Surrogate-model predictions

monoclinic HfO2 in P21/c, Li on Hf's site next to interstitial Cr by ML-HSE06 -> binding energy for Li_Hf(-3) + Cr_i(+2) → Li_Hf–Cr_i(-1) 2.95 eV
β-Si3N4, substitutional Na on the Si site adjacent to the Zn-on-Si substitution by ML-predicted HSE06 -> binding energy in the neutral charge state 1.49 eV
Cu2O in Pn-3m, Mg on Cu's site next to Ti on Cu's site by ML-estimated HSE06 -> binding energy (positive if they attract) (between neutral defects) 0.75 eV
monoclinic ZrO2, substitutional Ta on the Zr site and the Ba_Zr substitutional defect on neighbouring sites by ML-estimated HSE06 -> neutral complex dissociation energy 3.25 eV
4H-SiC in P63mc, Be_Si-Hf_C complex by ML-predicted HSE06 -> binding energy (positive if they attract) (Be_Si(-1) + Hf_C(+1) → Be_Si–Hf_C(0)) 3.27 eV
β-Ga2O3, nearest-neighbour pair of the Cr interstitial and Sb occupying one Ga site by surrogate HSE06 -> defect-pair binding energy for Sb_Ga(0) + Cr_i(0) → Sb_Ga–Cr_i(0) 0.47 eV
bulk 2H-MoS2, nearest-neighbor pair of interstitial Na and Sr replacing a Mo atom by ML-predicted HSE06 -> binding energy (attraction positive) for Sr_Mo(-1) + Na_i(+1) → Sr_Mo–Na_i(0) 0.6 eV
cubic BN, Ga on the N sublattice and C on the B sublattice side by side by estimated HSE06 -> fixed-charge binding energy for C_B(+1) + Ga_N(+2) → C_B–Ga_N(+3) 0.03 eV
α-Al2O3, nearest-neighbor pair of a Sn atom occupying an Al site and a P atom occupying an Al site by ML-HSE06 -> neutral complex dissociation energy 0.92 eV
InGaZnO4 in P2/m, nearest-neighbor pair of a Ge_Ga substitution and substitutional aluminum on the gallium sublattice, an ordered alloy by ML-HSE06 -> neutral-state association energy 0 eV
rutile GeO2 in P42/mnm, substitutional Br on the O site in the first coordination shell of a single Cu atom replacing Ge by surrogate HSE06 -> binding energy evaluated at mid-gap 1.9 eV
zinc-blende GaP, Ag on Ga's site next to Sr on Ga's site by ML-HSE06 -> pair binding energy for a Fermi level at the conduction band's bottom -0.53 eV